# Predictions of a model fitted to DFT for possibly hypothetical materials

* BaEuYZn [R3m, rhombohedral]: ML-r²SCAN+rVV10 net magnetization 0.130 μB/atom